{"formula": "Mn2CuZn12", "sg": "Pmmm", "xc": "ML-r²SCAN", "bare plasma frequency ω_pl [eV]": 4.39}
{"formula": "NaCo2N2", "sg": "P-3m1, no. 164", "xc": "ML-r²SCAN", "bare plasma frequency ω_pl [eV]": 2.58}
{"formula": "Mg2Te3", "sg": "P-3m1", "xc": "an ML model of the bands' velocities (r2SCAN, with PBEsol's spin-orbit correction)", "r2SCAN plasma frequency [eV]": 3.44}
{"formula": "MgSc2Zn2InSn2", "sg": "R-3m, no. 166", "xc": "ML-r²SCAN", "bare plasma frequency ω_pl [eV]": 4.20}
{"formula": "Sr3Ni2Al9", "sg": "Immm, no. 71", "xc": "ML-r2SCAN+rVV10", "bare plasma frequency ω_pl [eV]": 3.44}
{"formula": "LiSbTe3", "sg": "P2_1/m, no. 11", "xc": "ML-r2SCAN+rVV10", "bare plasma frequency ω_pl [eV]": 2.27}
{"formula": "Ho2Sn2HgPb", "sg": "C2/m, no. 12", "xc": "ML-r²SCAN", "bare plasma frequency ω_pl [eV]": 3.28}
{"formula": "Bi7ZnS5", "sg": "Cmcm, no. 63", "xc": "ML-r²SCAN", "bare plasma frequency ω_pl [eV]": 2.73}
{"formula": "ScPtBi", "sg": "P4/nmm, no. 129", "xc": "ML-r²SCAN", "bare plasma frequency ω_pl [eV]": 2.90}
{"formula": "OsZn6", "sg": "Cmcm, no. 63", "xc": "ML-r²SCAN", "bare plasma frequency ω_pl [eV]": 3.96}
{"formula": "Sr2PtGa2", "sg": "P3m1, no. 156", "xc": "ML-r²SCAN", "bare plasma frequency ω_pl [eV]": 3.75}
{"formula": "CaAg8Ga4", "sg": "R-3m, no. 166", "xc": "ML-r²SCAN", "bare plasma frequency ω_pl [eV]": 5.18}
{"formula": "Mg2InZn5", "sg": "Pbam", "xc": "ML-r²SCAN", "bare plasma frequency ω_pl [eV]": 8.29}
{"formula": "ordered Ba0.375Sr0.375Ca0.25", "sg": "Immm, no. 71", "xc": "ML-r²SCAN", "bare plasma frequency ω_pl [eV]": 1.67}
{"formula": "Y4PS3", "sg": "P-31m, no. 162", "xc": "ML-r2SCAN+rVV10", "bare plasma frequency ω_pl [eV]": 5.02}
{"formula": "Y6Mg2Cu10W3", "sg": "P-3m1, no. 164", "xc": "ML-r²SCAN", "bare plasma frequency ω_pl [eV]": 2.61}